Estimates from a network trained on simulations for known or invented materials (not calculations)

We ran ML-r²SCAN on FeTiBaB₆ (space group P4/nmm) and found that its size of the spin polarisation at Fermi level is 0.1 %. We ran ML-r²SCAN on AuBiO₂ (space group Cmmm) (at a temperature of 300 K) and found that its median lifetime (heat carriers) is 16.1 ps. When Ge₂CrBr₆ (space group P6₃mc) is calculated with ML-r2SCAN+U+rVV10, the hole density of states mass is 4.6 m_e. We ran ML-r²SCAN on Mg2CrTaN4 (space group P2/m) and found that its estimated band gap with spin-orbit coupling is 0.58 eV. When BaCu3Bi12Ru (space group Fm-3m) is calculated with ML-r²SCAN, the vibrational free energy (200 K) is -36.0 meV/atom. We ran ML-r²SCAN on La2EuZrZn4CuSn3 (space group I4/mmm) and found that its lowest plasmon is 13.1 eV. When PbSnNd₂Rb₂O₆ (space group P1) is calculated with ML-r²SCAN, the ionic permittivity is 10.7. We ran ML-r²SCAN on BaPdTe₂O₆ (space group I2₁2₁2₁) and found that its vibrational free energy (1000 K) is -292 meV/atom. We ran ML-r²SCAN on ZnCdGe₂Te₄ (space group I4̄) and found that its largest thickness coupling k2 is 0.13 %. We ran ML-r2SCAN+rVV10 with HSE06 band edges on tetragonal Ga₂AsP(100) [zincblende (110)]/monoclinic HfSe₃(001), fit 2 and found that its conduction offset (film less substrate) is 1.37 eV. When Ba₅TeSe₄ (space group Immm) is calculated with ML-r²SCAN, the gap slope with pressure is -48 meV/GPa. When ZnMg3In2 (space group C2/m) is calculated with ML-r²SCAN, the mean sound speed is 2.14 km/s. We ran ML-r²SCAN on Ba6GeAs3S2 (space group C2/m) and found that its states at the Fermi level is 0.381 per eV per atom. When Sn₂IF₃ (space group C222₁) is calculated with ML-r²SCAN, the hole density of states mass is 1.43 m_e. We ran ML-r²SCAN on AlVSc₄ (space group Cmmm) and found that its elastic constant (C12) is 43 GPa. When Au₂Sr₃ (space group R3̄c) is calculated with ML-r²SCAN, the resistivity times mean free path along best axis is 32.3 ×10⁻¹⁶ Ω m².